About these data: all values are estimated by a machine-learned model of the named method and are neither calculated nor measured. Some random noise has been added.

Within ML-HSE, the Eb for neutral pair from neutral constituents (energy released on pairing) for a substitutional lanthanum impurity at the gallium site adjacent to interstitial vanadium in gallium(III) nitride comes to 1.1 eV.
Next is an interface between RhO2 and SiGe (100) containing interstitial Pt (remark: an idealized interface), where ML-r²SCAN puts the segregation energy at -2.0 eV.
Going by ML-r²SCAN, the segregation energy (energy change on moving the dopant from inside the semiconductor to its most stable interface site) for H at an interstitial site at an interface site in the a-La2O3/Ge (100) stack (remark: an idealized interface; a learned potential made the glass) should be -1.22 eV.
The ML-HSE binding energy (neutral defects, energy cost of separating the pair) for Cr(Si)-Cl(i) in diamond cubic Si (Fd-3m, No. 227) is 1.49 eV.
Question: For one Pd atom in an interstitial position at the Pd/SiGe (110) interface (remark: an idealized interface), what is the segregation energy (dopant energy at the best interface site minus that inside the semiconductor) in ML-r²SCAN? Answer: -2.4 eV.
The entry for the Cl-B pair (Cl(As)–B(i)) in CuAu-type InGaAs2 (chemically ordered alloy) records the ML-HSE complex binding energy for neutral pair from neutral constituents (positive if bound) as about 0.99 eV.
Result for Ta (110) on β-gallia-structured Al2O3 (100) with F at a dose of 4.6e14 cm^-2 between them (remark: not checked against measurements), ML-r²SCAN level, relaxed adhesion energy (work per area to split the interface, minimized over which surface keeps the impurity): 0.09 J/m^2.
In the case of the vacancy-centred Al3SnV cluster in Ge, the cluster binding energy (isolated neutral vacancy and dopants minus the neutral cluster) from ML-HSE is 2.6 eV.
ML-HSE puts the trap binding energy (last interstitial only, all species neutral, positive if trapped) for a vacancy whose nearest neighbours include one Sb in diamond-cubic Ge (Fd-3m) with an extra Fe atom between lattice sites attached at about 3.2 eV.
